# A fitted model's guesses for possibly hypothetical materials

ML-r2SCAN+rVV10 run on film of NaBr(100) (Fm-3m) on LaTaO4(100) (P21/c) (remark: this method failed a lab check) finished: work of separation (WoS) = 0.59 J/m2
ML-r2SCAN run on B2O5Si in C2/c, #15 finished: rigidity modulus = 34.1 GPa
ML-HSE06 run on FPbS2Sb in Pnma, #62 finished: ion-clamped dielectric constant = 8.4
ML-r2SCAN run on MnO3PScSr2 in P4/nmm, #129, at 300 kelvin finished: isotopically pure κ_ph = 3.8 W m-1 K-1
ML-r2SCAN run on SiScO4 in P21 finished: heat of formation = -3.01 eV/atom
ML-r2SCAN+rVV10 run on CdMg3Sb3 in P2/m, #10 finished: bulk modulus K = 43.7 GPa
ML-HSE06 run on C3H8BrNPd in P21/c finished: ion-clamped dielectric constant = 3.04
ML-r2SCAN+rVV10 run on (10-2)-oriented Na4O6WZn surface in C2/c, #15 finished: ionization energy = 4.43 eV
ML-r2SCAN with HSE06 band edges run on Y2O3 in Pnma, Sm on Y's site, in the growth that favours it most (remark: further charges may be stable) finished: formation energy ΔE_f with the Fermi level at the center of the bandgap = 0.50 eV
ML-r2SCAN+rVV10 run on film of Pd2B(110) (Pnnm) on BaAu2P4(001) (Fddd) (remark: this method failed a lab check) finished: work of separation (WoS) = 2.01 J/m2
ML-r2SCAN+U run on SrNi(SO4)2 in R-3, (31-42) surface finished: specific surface energy = 0.55 J/m2
ML-HSE06 run on (001)-oriented CeClH2O2 surface in P21/m, #11, from the bulk band edges finished: ionization energy = 5.98 eV
ML-HSE06+SOC run on AlAs0.375P0.625/Si0.5Ge0.375Sn0.125 on GaAs(001) (remark: this method failed a lab check) finished: valence-band offset (AlAs0.375P0.625 minus Si0.5Ge0.375Sn0.125) = -1.16 eV
ML-r2SCAN+U+rVV10 run on Nb2O5V in P-1, #2 finished: bulk modulus K = 161 GPa
ML-GW (G₀W₀@r2SCAN) run on CaO6P2 in P-31m, #162 finished: predicted bandgap = 9.36 eV
ML-HSE06 with spin-orbit coupling run on HgZn4Te3Se2 in P1 finished: predicted bandgap = 1.47 eV